Surrogate-model predictions

Calculations on a nearest-neighbor pair of a Zn_Al substitution and substitutional Sn on the Al sublattice in α-Al2O3 (space group R-3c) with surrogate HSE06 yield a binding energy in the neutral charge state of 5.56 eV.
With surrogate HSE06, we obtain for the Ga_Zr-Lu_Hf pair in Hf0.5Zr0.5O2 in hafnia's polar orthorhombic form, with Hf and Zr in alternate (001) planes a binding energy associated with Ga_Zr(+1) + Lu_Hf(0) → Ga_Zr–Lu_Hf(+1) of 0.95 eV.
Calculations on the first-neighbour pair formed by the Be interstitial and one S atom in place of a host C atom in C (space group Fd-3m) with ML-HSE06 yield a pair binding energy for a Fermi level at the valence band's top of -2.27 eV.
Calculations on a complex of Si occupying one Zr site and one Sb atom in place of a host Zr atom at nearest-neighbour separation in monoclinic ZrO2 with ML-estimated HSE06 yield a binding energy, neutral complex from neutral partners of 0.29 eV.